Q: What does an ML model of the study of a defect (r2SCAN, against HSE06's band edges) give for Ta on Si's site in Ge3Si (P-4m2) (remark: further charges may be stable)?
A: The defect formation energy E_f (E_F at midgap, most favorable chemical potentials) is 3.5 eV.

Task: estimate the ML-r2SCAN with HSE06 band edges result for V_Ag in YAg2BS4 (I-4) (in the growth limit that most favours this defect) (remark: further charges may be stable).
Answer: formation energy (E_F = E_g/2) -0.4 eV

Task: estimate the ML-r2SCAN with HSE06 band edges result for Tm on Hg's site in Cu2HgIn2S5 (Cm) (in the growth that favours it most) (remark: further charges may be stable).
Answer: formation energy (E_F = E_g/2) 1.1 eV

Q: What does an ML model of the study of a defect (r2SCAN, against HSE06's band edges) give for Sb_i in indium(I) bromide (Cmcm) (remark: further charges may be stable)?
A: The defect formation energy E_f (E_F at midgap, most favorable chemical potentials) is 2.0 eV.